Provenance: each value below was estimated by a machine-learned model emulating the named method, and none was calculated or measured. Some random noise has been added.

The estimated HSE06 number for the binding energy (positive if they attract) (between neutral defects) of the platinum–tellurium complex (PtY–TeO) in cubic yttrium oxide (Ia$\bar{3}$, No. 206) is about 2.19 eV.
The value we adopt for the estimated HSE06 E_bind for neutral pair from neutral constituents (energy cost of separating the pair) of tellurium at a substitutional site next to a cobalt interstitial defect (Te_Ge–Coᵢ) in Ge is 1.0 eV.
For the work of adhesion (energy per area to part the interface into relaxed surfaces, leaving the impurity where the energy is lower) of the Ag(001)/Ti-terminated Mn5Si3-type Ti5Si3(0001) junction incorporating phosphorus at a coverage of 0.25 ML (remark: not checked against measurements), estimated r2SCAN yields 1.48 J/m^2.
In this work, the pairing energy (positive = bound) for neutral defects for a defect pair of the W interstitial and Sn substituting for In (W_i–Sn_In) in indium(III) phosphide at the estimated HSE06 level is 0.1 eV.
The estimated HSE06 data give the binding energy of the complex (neutral defects, positive means attraction) for a platinum–selenium defect pair (Pt_i–Se_O) in bixbyite In2O3 as about 1.23 eV.
The estimated HSE06 binding energy (neutral defects, > 0 is attractive) for the (Na_{Al} + O_{As}) complex in B3 AlAs is 3.09 eV.
For the binding energy (neutral defects, positive = bound) of a complex of La replacing Ge and Li replacing Ge in zinc-blende Si0.5Ge0.5 (ordered alloy), estimated HSE06 yields 2.2 eV.
